Task: estimate the ML-r²SCAN+rVV10 result for ZnMo6Pd2Se15 (I4mm, tetragonal).
Answer: unscreened plasma frequency 1.33 eV

Q: What does ML-r²SCAN and r²SCAN+rVV10 give for GeS2 (germanium disulfide) (P6_3mc, hexagonal)?
A: The electronic dielectric constant is 7.84.

Task: estimate the ML-r2SCAN meta-GGA result for Ba5Cr3O12Cl (P6_3/m, hexagonal) (remark: without LO-TO splitting).
Answer: highest Γ-point phonon frequency 903 cm^-1

Task: estimate the ML model of a learned potential result for amorphous Sr43Ge32Ti25 oxide.
Answer: density 4.20 g/cm³

Task: estimate the ML-r²SCAN+rVV10 with HSE06 band edges result for Li3PO4(110) (lithiophosphate type) covered by Al(111).
Answer: Ec − EF at the interface 3.84 eV

Q: What does ML-r²SCAN+rVV10 with HSE06 band edges give for I4/m XeIF7(001) on Pm-3m BaSnO3(110), fit 4?
A: The ΔEv (XeIF7 relative to BaSnO3) is -2.30 eV.

Task: estimate the ML-r2SCAN meta-GGA result for a film of Sc3RuC4 on ZnO(000-1).
Answer: interfacial energy -4.60 J m-2

Q: What does ML-r²SCAN with HSE06 band edges give for a film of V3Rh on ZnS(110) (remark: this method failed a lab check)?
A: The Ec − EF at the interface is 1.18 eV.

Q: What does ML-r²SCAN+U give for Rb6CrFeF12 (P4_2nm, tetragonal)?
A: The estimated band gap Eg is 2.71 eV.

Q: What does ML-r²SCAN+rVV10 on a learned potential's paths give for Bi vacancy diffusion in Bi2Te3 (bismuth telluride) (R-3m, rhombohedral) (ion charge: 3, path: the easiest)?
A: The migration energy is 1.41 eV.

Q: What does ML-r2SCAN meta-GGA give for Rh2ZrGa (Fm-3m)?
A: The incompressibility is 194 GPa.

Q: What does ML-r2SCAN meta-GGA give for Rb2FeCuSb2Se6 (P-1, triclinic)?
A: The r2SCAN high-frequency relative permittivity is 7.50.

Q: What does ML-HSE06 hybrid DFT give for Li8HfO6 (R-3, rhombohedral)?
A: The estimated band gap Eg is 6.85 eV.

Q: What does ML-r2SCAN meta-GGA give for Ga4Fe3B5 (Fdd2)?
A: The incompressibility is 159 GPa.

Q: What does ML-r²SCAN+U give for CaSr3O4 (Cmmm)?
A: The ΔHf is -3.07 eV atom⁻¹.

Task: estimate the ML-r²SCAN with HSE06's shift result for amorphous IGTO (Sn:In:Ga = 45:34:21) (remark: a learned potential made the glass; this method failed a lab check).
Answer: estimated Tauc gap 2.27 eV